Output of a DFT surrogate

tetragonal Sr<sub>3</sub>Te<sub>2</sub>Se (space group I4/mmm) (300 K) was studied in ML-r2SCAN+rVV10, where its coherence contribution to lattice thermal conductivity in percent equals 2.5.
Within ML-r2SCAN+U, monoclinic MgBa<sub>3</sub>SeO<sub>6</sub> (space group C2/c) (300 K) is found to have a coherence contribution to lattice thermal conductivity in percent of 13.3.
Within ML-r2SCAN+U, orthorhombic MnCoSi<sub>3</sub>WO<sub>11</sub> (space group Pccn) (300 K) is found to have a coherence contribution to lattice thermal conductivity in percent of 20.3.
Within ML-r2SCAN+U, orthorhombic OsNiO<sub>4</sub> (space group Cmmm) (300 K) is found to have a coherence contribution to lattice thermal conductivity in percent of 0.6.
monoclinic CdTh<sub>2</sub>Se<sub>4</sub>O<sub>13</sub> (space group P2<sub>1</sub>/m) (300 K) was studied in ML-r²SCAN, where its coherence contribution to lattice thermal conductivity in percent equals 37.3.
GaCr3SiSe8 (space group R3m) (at 300 K) was studied in ML-r²SCAN, where its coherence contribution to lattice thermal conductivity in percent equals 1.3.
Within ML-r²SCAN, Ca2La2O5 (space group Cmcm) (at 300 K) is found to have a coherence contribution to lattice thermal conductivity in percent of 22.6.
Within ML-r²SCAN, BaSnTeO6 (space group P-31c) (at 300 K) is found to have a coherence contribution to lattice thermal conductivity in percent of 3.4.
Within ML-r²SCAN, monoclinic Ac<sub>2</sub>Si<sub>2</sub>S<sub>7</sub> (space group P2<sub>1</sub>/c) (300 K) is found to have a coherence contribution to lattice thermal conductivity in percent of 18.0.
BaNi2TeO6 (space group R3) (at 300 K) was studied in ML-r2SCAN+U, where its coherence contribution to lattice thermal conductivity in percent equals 6.1.
Within ML-r²SCAN, Ba3Dy2Be4V2Te7O8 (space group P-1) (at 300 K) is found to have a coherence contribution to lattice thermal conductivity in percent of 10.7.
Within ML-r2SCAN+rVV10, rhombohedral Bi<sub>4</sub>In<sub>4</sub>Te<sub>6</sub>Se<sub>3</sub>S<sub>3</sub> (space group R3m) (300 K) is found to have a coherence contribution to lattice thermal conductivity in percent of 16.0.
Ba2YFeO5 (space group Cmc21) (at 300 K) was studied in ML-r2SCAN+U, where its coherence contribution to lattice thermal conductivity in percent equals 11.9.
cubic Cs<sub>3</sub>P<sub>6</sub>N<sub>11</sub> (space group P4<sub>1</sub>32) (300 K) was studied in ML-r²SCAN, where its coherence contribution to lattice thermal conductivity in percent equals 12.7.
triclinic Ti<sub>3</sub>LiNa<sub>2</sub>H<sub>3</sub>F<sub>18</sub> (space group P1) (300 K) was studied in ML-r²SCAN, where its coherence contribution to lattice thermal conductivity in percent equals 46.0.
Within ML-r2SCAN+rVV10, cubic Ga<sub>2</sub>Te<sub>3</sub> (space group Fd-3) (300 K) is found to have a coherence contribution to lattice thermal conductivity in percent of 15.7.